# Surrogate-model predictions for real and hypothetical materials (not first-principles results)

hexagonal Ga2ZrSc3N2 (space group P-6m2) by ML-r2SCAN → CIE L* 76